Surrogate-model predictions

rutile titanium dioxide, Mnᵢ–Ca(Ti) center / ML-predicted HSE06 hybrid DFT / binding energy (positive if they attract) (between neutral defects): 4.59 eV
monoclinic ZrO2 (P21/c), Be on Zr's site next to Hf on Zr's site / ML-predicted HSE06 hybrid DFT / binding energy (positive if they attract) (Be_Zr(-2) + Hf_Zr(0) → Be_Zr–Hf_Zr(-2)): 0.08 eV